Estimates from a network trained on simulations for real and hypothetical materials:

Calculations on Ba9Ca3Sn4Au2 [#81] with ML-r2SCAN yield a permittivity at 633 nm (ε1) of 3.6.